Formula  Space group  Theory  K_0 [GPa]
cubic Ta₂SnO₇  Pa3̄  ML-r2SCAN+rVV10  90